Surrogate-model predictions for known or invented materials (not simulated directly).

formula & space group & theory & result \\
\hline
Tl3In9Se2S13 & P-6 & ML-r²SCAN & vibrational free energy (600 K) -187 meV/atom \\
HfIr12 & Cmcm & ML-r²SCAN & elastic constant (C44) 218.0 GPa \\